Estimated by a model fitted to DFT

baddeleyite-type HfO<sub>2</sub>, Mo–Li complex (Mo<sub>Hf</sub>–Li<sub>Hf</sub>) by estimated HSE06 -> pair binding energy for (Li<sub>Hf</sub>–Mo<sub>Hf</sub>)<sup>3-</sup> from Li<sub>Hf</sub><sup>3-</sup> + Mo<sub>Hf</sub><sup>0</sup> (energy cost of separating the pair) 0.19 eV